Estimates for ideal, clean interfaces

{"compound": "Pm-3m MgAu(111) on F-43m AlP(111)A", "method": "ML-estimated r2SCAN+rVV10", "remark": "this method failed a lab check: work of separation", "ideal work of separation [J/m2]": 1.6}
{"compound": "P63/mmc Pt2Si3(10-10) on Pbca PdS2(001)", "method": "ML-estimated r2SCAN+rVV10", "remark": "this method failed a lab check: work of separation", "ideal work of separation [J/m2]": 0.6}
{"compound": "Pt (110)/ThGe (100) junction", "method": "ML-estimated r2SCAN+rVV10", "ideal work of separation [J/m2]": 4.2}
{"compound": "Zr2InN (0001)/RbN3 (112) junction", "method": "ML-estimated r2SCAN+rVV10", "remark": "this method failed a lab check: work of separation", "ideal work of separation [J/m2]": 0.8}
{"compound": "LaBi (100)/Pd7Se4 (100) junction", "method": "ML-estimated r2SCAN+rVV10", "ideal work of separation [J/m2]": 1.8}
{"compound": "Ti (0001)/AgAlTe2 (110) junction", "method": "ML-estimated r2SCAN+rVV10", "remark": "this method failed a lab check: work of separation", "ideal work of separation [J/m2]": 2.2}
{"compound": "P4/mmm CoPt(100) on P63/mmc Cd(0001)", "method": "ML-estimated r2SCAN+rVV10", "ideal work of separation [J/m2]": 2.7}
{"compound": "WSi2 (101)/Ba2PbO4 (001) junction", "method": "ML-estimated r2SCAN+rVV10", "remark": "this method failed a lab check: work of separation", "ideal work of separation [J/m2]": 2.7}